## Th5SbTe4 (I4/m, tetragonal), neutral V_Te center, under tellurium-rich conditions
ML-r²SCAN+rVV10 results
formation enthalpy: 3.87 eV

## NaLiBe3S4 (P-1, triclinic), neutral V_S center, under sulfur-rich conditions
ML-r²SCAN results
formation enthalpy: 4.65 eV

## Hf3Al2B (P4132), neutral Al vacancy, Al-rich
ML-r²SCAN results
formation enthalpy: 2.73 eV

## Tl2Ni3Se4 (Fmmm, orthorhombic), neutral V_Se center, under selenium-rich conditions
ML-r²SCAN+rVV10 results
formation enthalpy: 2.15 eV

## Zn2SiO4 (Pnma), neutral Zn vacancy, Zn-rich
ML-r²SCAN results
formation enthalpy: 7.38 eV

## Pr2Rh5Sn4 (Fmmm), neutral Rh vacancy, Rh-rich
ML-r²SCAN results
formation enthalpy: 1.01 eV

## FeGa(PO4)2 (C2/m, monoclinic), neutral V_O center, under oxygen-rich conditions
ML-r²SCAN+U results
formation enthalpy: 4.13 eV

## Rh4IrGa5 (P4/mmm, tetragonal), neutral V_Rh center, under rhodium-rich conditions
ML-r²SCAN results
formation enthalpy: 0.71 eV